Estimates, from a fitted model

# ML-estimated thermal conductivity [W/(m K)]
LaKMo2O8: 2.6
AlCa3Sb3: 1.5
Ga2 O5 Pb1: 4.8
TaAsSe: 5.7
ordered Ba0.75Ca0.25S: 2.8
Bi2S2Se0.94Te0.06: 0.78
tetragonal NaLu0.96Er0.04F4 (I4_1/a): 3.6
tetragonal C1 Mn2 (I4/mcm): 12
phosphorus pentasulfide (P4S10): 3.6
Nb2O2(S2O5)(SO3)2: 2.9
NbCu3Se0.04S3.96: 3.9
Cd0.15Mn0.85Te: 1.7
Hg2 Ru1: 20
SrTe3: 2.0
Cl2 Cu1 Hg1 S1: 0.63
CsNi2S3: 1.9
Cd1 La6 Te2: 4.5
Ag3NbS3.9P0.1: 0.9
Mg2Ge0.75Si0.25: 3.9
K7 Nb1 P4: 1.2
Ni1 Sb4 Si3: 6.2
Cu1 S12 Si4 Tb2: 1.1
KAlTe2: 1.2
Cs1.34Rb0.66MoO4: 1.1